A fitted model's guesses for possibly hypothetical materials (not calculations):

| crystal | symmetry | method | F_vib including zero-point energy at 100 K [meV per atom] |
|---|---|---|---|
| Ca₂BN₂Br | P1̄ | ML-r²SCAN | 70.1 |
| Mg₄Ta₆MnC₈ | P6₃/mmc | ML-r²SCAN | 67.3 |